crystal; space group; theory; remark; highest optical phonon frequency at Γ [1/cm]
Ti2GeSi3; C2221; ML-r2SCAN; without LO-TO splitting; 408
V3Ti3C5; Cm, No. 8; ML-r2SCAN; without LO-TO splitting; 757
ordered Mg0.2Zn0.8Te0.5S0.5; P3m1, No. 156; ML-HSEsol; without LO-TO splitting; 392
Au3NbZr4; P4/mmm, No. 123; ML-r2SCAN; without LO-TO splitting; 224
MnB2O4; I-42d, No. 122; ML-r2SCAN; without LO-TO splitting; 1119
C16H14O4; Pbca, No. 61; ML-r2SCAN; without LO-TO splitting; 3248
In2Hf2C; R-3m, No. 166; ML-r2SCAN; without LO-TO splitting; 546
Ho4BaSi5O17; P21/m, No. 11; ML-r2SCAN; without LO-TO splitting; 1108
NiBi2O4; P4/ncc, No. 130; ML-PBEsol+U; without LO-TO splitting; 614
GeW2O6; Pbcn, No. 60; ML-r²SCAN+U; without LO-TO splitting; 863
ZnSr2SiS5; Pnma, No. 62; ML-r²SCAN+rVV10; without LO-TO splitting; 576
Sn3Ba3Sb8Se4S18; Pc, No. 7; ML-r2SCAN; without LO-TO splitting; 354
Mg3Ag2Te4; P-43m, No. 215; ML-r²SCAN+rVV10; without LO-TO splitting; 271
CrHgSeO6; P4bm, No. 100; ML-r²SCAN+U; without LO-TO splitting; 811
ZrBa2GeO6; Fm-3m, No. 225; ML-r2SCAN; without LO-TO splitting; 747
Tl2TeCl4; P4/mmm, No. 123; ML-HSEsol; without LO-TO splitting; 260